Estimates, from a fitted model

compound | ML-estimated thermal conductivity λ [W/m·K]
Sb1.9Yb0.1Se3 (space group Pnma) | 0.79
Cd0.1In0.93Te0.07As0.9 | 4.6
Ce2TeS6 | 1.3
SiTaAg2 | 19
S2SnTe (space group Pm) | 1.4
Zr0.56Ti0.44CoBi | 7.1
NaTl2Br3 | 0.36
Cd0.4Be0.6Te | 3.6
Pr3Al5O12 | 7.7
Zn1.01Sn0.0297Co2.9403N0.95O0.07 | 12
NdPrO3 | 2.0
CrGe0.2Si0.8Te3 | 1.1
CsMgBi | 2.0
Li2H6PtO6 | 2.1
Cu3NbS3.93Se0.07 (space group P-43m) | 3.8
LiBiSe3O5 | 1.1
Sr4EuB3O10 (space group Cm) | 2.5
K2AsPtS3F5 | 0.9
TbGaS3 (space group Pnma) | 1.5
Bi6N4PbO20 (space group P-1) | 0.9
CaGdCd2Sb3 | 1.3
Sn2Te | 10
BaCsF3 | 1.5
KCaPtF7 | 1.3